Crystal & Space group & Functional & K$_{0}$ [GPa] \\
\hline
tetragonal ZnMnSb & P4/nmm & ML-r²SCAN & 63 \\
TmCo3Be2 & P6/mmm & ML-r²SCAN & 143 \\
monoclinic LaCrOSe$_{2}$ & C2/m & ML-r²SCAN & 95 \\
trigonal CsSrYF$_{6}$ & P3 & ML-r2SCAN+U & 56 \\
rhombohedral BiRhF$_{6}$ & R-3 & ML-r²SCAN & 24.9 \\
tetragonal NbZnMg$_{2}$ & P4/mmm & ML-r²SCAN & 85 \\
hexagonal AlVN$_{2}$ & P6$_{3}$/mmc & ML-r²SCAN & 306 \\
TlV2SbO8 & Pnma & ML-r²SCAN & 37.0 \\
tetragonal Na$_{2}$MnSe$_{6}$S$_{3}$ & I-4m2 & ML-r²SCAN & 22.2 \\
orthorhombic Pa$_{6}$P$_{2}$Si$_{7}$As$_{3}$ & Cmcm & ML-r²SCAN & 119 \\
orthorhombic ScTaBe$_{2}$ & Amm2 & ML-r²SCAN & 118 \\
monoclinic BiIn$_{7}$Fe$_{8}$O$_{28}$ & C2 & ML-r²SCAN & 162 \\
hexagonal Co$_{3}$V$_{2}$Ge & P6$_{3}$/mmc & ML-r²SCAN & 186 \\
monoclinic C$_{9}$H$_{13}$NO$_{2}$S & P2$_{1}$ & ML-r²SCAN & 10.7 \\
cubic Ag$_{3}$VSe$_{4}$ & P-43m & ML-r²SCAN & 19.1 \\
rhombohedral Al$_{3}$Zn$_{2}$Ta$_{3}$O$_{14}$ & R-3m & ML-r2SCAN+rVV10 & 221 \\